Surrogate-model predictions

| Formula | Method | Remark | Interfacial work of separation [J/m²] |
|---|---|---|---|
| cubic ErSb(100) deposited on cubic NbN(100) | ML-estimated r²SCAN+rVV10 | - | 1.56 |
| cubic Na(100) deposited on rhombohedral RbTbSe2(0001) | ML-estimated r²SCAN+rVV10 | this method failed a lab check: work of separation | 0.24 |
| Pbcn W2C(010) on Fm-3m Ag(111) | ML-estimated r²SCAN+rVV10 | - | 2.87 |
| tetragonal TiAl(001) deposited on cubic NaF(100) | ML-estimated r²SCAN+rVV10 | this method failed a lab check: work of separation | 0.39 |